Learned estimates of DFT results for materials that may not exist (not first-principles results).

AgMg2InSe4 in Cm, interstitial H | an ML model of the study of a defect (r2SCAN+rVV10, against HSE06's band edges) (remark: further charges may be stable) | defect formation energy for a midgap Fermi level, minimized over the allowed atomic chemical potentials 1.20 eV
Al2CTe in I-42d, interstitial H | an ML model of the study of a defect (r2SCAN, against HSE06's band edges) (remark: further charges may be stable) | defect formation energy for a midgap Fermi level, minimized over the allowed atomic chemical potentials 0.81 eV
CsK$_{2}$Ho(PO$_{4}$)$_{2}$ in P$\bar{3}$m1, trigonal, Zr atom occupying a Ho lattice site, optimal growth conditions for forming the defect | ML-r2SCAN with HSE06 band edges (remark: further charges may be stable) | formation energy ΔE$_{f}$ with the Fermi level at the center of the bandgap -0.37 eV
In2SnS4 in Fd-3m, N on S's site, in the growth that favours it most | ML-r2SCAN+rVV10 with HSE06 band edges (remark: further charges may be stable) | formation energy ΔE$_{f}$ with the Fermi level at the center of the bandgap 2.29 eV